Values estimated by a neural network for materials that may not exist

monoclinic As2Se3(010) with an orthorhombic Co2Si(100) overlayer was studied in ML-r2SCAN+rVV10 with HSE06 band edges (remark: this method failed a lab check), where its Schottky barrier height for electrons equals 1.25 eV.

orthorhombic KTl2PbCl5 in Cmc21 was studied in ML-HSE06 with spin-orbit coupling where it matters, averaged at 300 K, over all directions, where its average effective mass of holes with the HSE06 hybrid functional equals 0.98 m₀.

Within ML-HSE06 on a learned potential's paths, vacancy-mediated B self-diffusion in tetragonal B2AsP in P-4m2 (ion charge: 3, path: the easiest) is found to have a barrier height for migration of 3.32 eV.

Within ML-r2SCAN+rVV10 with HSE06 band edges, I at the Se position (I_Se) in orthorhombic Cu2CdSiTe2Se2 in Fmm2 (remark: further charges may be stable) is found to have a (0/-) level relative to the valence band maximum of 1.21 eV.

Within ML-r2SCAN+rVV10 with HSE06 band edges, a film of cubic NaBr(100) on pyrochlore Ca2Ta2O7(110) is found to have a valence band offset ΔEv (positive if lower in Ca2Ta2O7) of -0.80 eV.

triclinic Sc4V2O11 in P-1 was studied in ML-r2SCAN+U and HSE06, where its low-frequency dielectric constant equals 21.1.

Mo3Sn in contact with amorphous HfO2, interfacial oxygen 7 nm⁻² was studied in ML-r2SCAN meta-GGA (remark: a learned potential made the glass; this method failed a lab check), where its gate electrode EWF equals 4.59 eV.

Within ML-DFT (PBEsol), orthorhombic V8Ge3Te7 in Amm2 is found to have a bulk modulus of 43.3 GPa.

tetragonal HfMoSn4 in I4/mcm was studied in ML-r2SCAN meta-GGA, where its shear elastic modulus equals 61 GPa.

cubic rhodium monogermanide in P213 was studied in ML-r2SCAN meta-GGA (remark: without LO-TO splitting), where its top zone-centre optical mode equals 260 cm^-1.

In2SnTePdSe8 in R3m was studied in ML-r2SCAN+rVV10, where its shear elastic modulus equals 15.4 GPa.

Within ML-r2SCAN with HSE06 band edges, Cl on O's site in CaCO3 in R-3c (in the growth that favours it most) (remark: further charges may be stable) is found to have a defect formation energy with EF halfway between the VBM and CBM of 3.15 eV.

trigonal K3Mn3In9B4C6 in P-3m1 was studied in ML-r2SCAN meta-GGA, where its ρ(300 K) equals 22.7 micro-ohm cm.

a 4H-SiC channel with an amorphous Ti0.9Mg0.1O1.9 dielectric was studied in ML-r2SCAN with hybrid band edges (remark: a learned potential made the glass; this method failed a lab check), where its conduction band offset (CBO, Ti0.9Mg0.1O1.9 relative to 4H-SiC) equals -0.39 eV.

B at the Si position (B_Si) in orthorhombic SnSi2 in Pbam was studied in ML-DD-RSH-CAM (remark: further charges may be stable), where its (0/-) level relative to the valence band maximum equals 0.01 eV.

Within ML-r2SCAN meta-GGA, hexagonal TiZn6Al in P6mm is found to have a shear elastic modulus of 48.9 GPa.

Within ML-r2SCAN+rVV10, monolayer ZrNCl on NbS2 is found to have an ideal work of separation (unrelaxed) of 0.24 J/m².

Within ML-r2SCAN+rVV10 with HSE06 band edges, rhombohedral CuAlO2(01-12) with a tetragonal Ni3P(110) overlayer (remark: this method failed a lab check) is found to have a Schottky barrier height for electrons of 1.76 eV.

Within ML-optB86b-vdW, tetragonal Th3Te in P4/nmm is found to have a ΔHf of -0.49 eV atom⁻¹.

amorphous Ni32Ge25Ga25Zn18 oxide was studied in ML-r2SCAN with HSE06's shift (remark: a learned potential made the glass; this method failed a lab check), where its estimated Tauc optical gap equals 3.43 eV.

Within ML-r2SCAN+rVV10, RuAl(110) on Sc2O3(110) (bixbyite structure) (remark: this method failed a lab check) is found to have a work of separation (WoS) of 1.38 J/m².

A (213)-oriented surface of tetragonal LiSr2ReO6 in I4/m was studied in ML-r2SCAN+rVV10, where its γ_surf equals 1.10 J/m².

Within ML-r2SCAN+rVV10, orthorhombic Tl2CuVSe4 in Pmn21 is found to have a ΔHf of -0.52 eV atom⁻¹.

rhombohedral Ca2HfZrO6 in R3m was studied in ML-r2SCAN meta-GGA, where its effective mass of holes equals 2.04 m₀.

Within ML-HSE06 hybrid DFT, amorphous As77Dy23 oxynitride with 7% N (remark: a learned potential made the glass) is found to have an estimated energy gap including band tails of 4.15 eV.

Within ML-r2SCAN meta-GGA, tetragonal CdSiN2 in I-42d is found to have a bulk modulus of 194 GPa.

Within ML-r2SCAN+rVV10, Li(110)/M′-fergusonite-type YTaO4(010) (remark: this method failed a lab check) is found to have a work of separation (WoS) of 0.91 J/m².

Within ML-HSE06 + SOC, the junction between InAs and In0.625Al0.375As0.25P0.75 grown on InAs(001) (remark: this method failed a lab check) is found to have a valence band offset ΔEv (positive if lower in In0.625Al0.375As0.25P0.75) of 0.21 eV.

orthorhombic Y3AlSe6 in Cmc21 was studied in ML-r2SCAN+rVV10 (remark: without LO-TO splitting), where its top zone-centre optical mode equals 377 cm^-1.

Within an ML model of the study of adsorption in HSE06 (starting from r2SCAN's structures), a (10-10)-oriented surface of hexagonal Hf6NiRh2 in P-62m is found to have a CO adsorption energy (HSE06) of -3.15 eV.

A (100)-oriented surface of orthorhombic InGaSeS2 in Cmc21 was studied in ML-r2SCAN meta-GGA, where its r2SCAN-calculated adsorption energy E_ads for NH3 equals -1.02 eV.

Pt3Sn(111)/MnP-type NiGe(210) was studied in ML-r2SCAN+rVV10 (remark: this method failed a lab check), where its work of separation (WoS) equals 2.63 J/m².